Values estimated by a neural network.

With ML-r2SCAN+rVV10, we obtain for rutile-type IrO2(110) with a Re(0001) overlayer (remark: this method failed a lab check) an ideal work of separation of 3.2 J m⁻². Calculations on Y4Pd9Si5(01-18) in R-3m, no. 166 with ML-r2SCAN meta-GGA yield a work function of 3.9 eV. Calculations on NaMo3O8 in C2/m, no. 12 with ML-r2SCAN+U yield an effective mass (holes) of 5 m0. Calculations on Gd6Cu23 in Cmcm, no. 63 with ML-r2SCAN meta-GGA yield a bulk modulus K of 107 GPa. Calculations on MnCl2·H2O in Pnma, no. 62 with ML-r2SCAN+U+rVV10 yield an estimated electronic band gap of 4.5 eV. Calculations on ZnBr2 in P-3m1, no. 164 with ML-r2SCAN+U+rVV10 and HSE06 yield an ε(0) of 9. Calculations on the Co_Ga + Ga_Co antisite pair in CoGaO3 in R-3, no. 148 (charge: 0) with ML-r2SCAN+U yield an E_f (close antisite pair) of 0.8 eV. Calculations on TlCdIBr2 in Pnma with ML-r2SCAN+rVV10 yield a modulus of elasticity in shear of 10 GPa.